Estimates, from a fitted model

For each compound: ML-estimated bulk modulus K [gigapascals]; ML-estimated volume per atom [Å³]; ML-estimated polycrystalline shear modulus [gigapascals]; ML-estimated enthalpy of formation [eV per atom]
Cr2GeO4 130, 11.15, 70, -2.06
Mg12Zn9AgIO24 140, 10.80, 66, -2.35
Ca2GeSiO6 150, 11.19, 87, -3.04
FeCoRhIr 220, 13.00, 98, -0.10
AlMn2O4 180, 10.55, 61, -2.55
Na0.96Br0.04 7.3, 38.3, 2.41, -0.13
Ca2YTaO6 150, 13.06, 83, -3.52
EuMnSn (P4/nmm) 44, 26.2, 29.7, -0.51